Neural-network predictions for known or invented materials.

compound  space group  case  functional  remark  result
W(110) on ZrSi2(001) (C49 structure)  -  -  ML-r2SCAN+rVV10  this method failed a lab check  work of separation (WoS) 4.25 J m⁻²
radium rhodium oxide Ra₂RhO₅  Pnma  (1 0 1) surface, from the bulk band edges  ML-DFT-HSE06  -  E_vac − E_VBM 5.40 eV